Read every value below as a machine-learned estimate of what the stated method would give, not as a calculation or measurement. Some random noise has been added.

Density functional theory with ML-r²SCAN puts the segregation energy per dopant atom for Si on the Ge sublattice where Hf meets Ge(110) (remark: an idealized interface) at 0.0 eV.
The predicted interface segregation energy for substitutional Ga at the interface between RhGe and Si(100) (remark: an idealized interface), using ML-r²SCAN, is -0.8 eV.
With exchange and correlation described by ML-r²SCAN, the bulk-to-interface segregation energy for interstitial Al at the interface of NbAl3 on Si(100) (remark: an idealized interface) is -0.9 eV.
For the segregation energy (energy change on moving the dopant from inside the semiconductor to its most stable interface site) for one B atom in place of a host Ge atom sitting between the Sc (hcp) film and the Ge(111) surface (remark: an idealized interface), the ML-r²SCAN value is -0.5 eV.
Density functional theory with ML-r²SCAN puts the minimum segregation energy (interface minus semiconductor interior, at the most favourable site) for substitutional Mg at the Ge(100) face beneath a layer of ScB2 (remark: an idealized interface) at -1.8 eV.
We report the ML-r²SCAN segregation energy (final minus initial energy as the dopant leaves the semiconductor interior for the best interface site) for As on the Si sublattice at the interface of RhSi on Si(100) (remark: an idealized interface) as -0.88 eV.
With exchange and correlation described by ML-r²SCAN, the segregation energy per atom (most stable interface position minus a position inside the semiconductor) for the V2H/Si(100) interface with the In-on-Si substitution (remark: an idealized interface) is about -1.3 eV.
